Estimates, from a fitted model

# ML-estimated band gap [eV]; ML-estimated total thermal conductivity [W/(m K)]; ML-estimated Debye temperature [kelvins]; ML-estimated formation energy [eV/atom]
Ni3Rb2Te4, 0.61, 1.4, 140, -0.54
Na2In2GeSe5.7O0.3, 2.5, 0.9, 170, -0.82
Ta0.92Nb0.08Br5, 2.2, 0.71, 110, -0.99
Hg3Sm2Ba4S10, 2.4, 0.55, 210, -1.74
LaPS4, 3.6, 1.6, 270, -1.34
Cs2Te2Br3Cl3, 2.1, 0.36, 120, -1.21
Ba0.85Ca0.15Mg2P2, 1.9, 3.2, 380, -1.09
Na2MnSe6Si2, 2.3, 1.2, 200, -0.87
CoFeLa2O8, 1.3, 2.3, 380, -2.40
Mg2Os1.7Te0.3O7 (Fd-3m, cubic), 0.42, 4.7, 500, -1.86
SiS2O6 (P21/c, monoclinic), 6.8, 5.0, 400, -1.77
BrHg3S4Ti, 2.2, 0.49, 160, -0.66
NaCl0.15I0.85, 5.7, 1.2, 180, -1.57
SnZnCs2Te4, 1.3, 0.56, 130, -0.78
SrHg0.97Cu0.03SnS4 (Ama2), 2.6, 0.69, 210, -0.98
AlSb0.34As0.66, 1.8, 25, 350, -0.47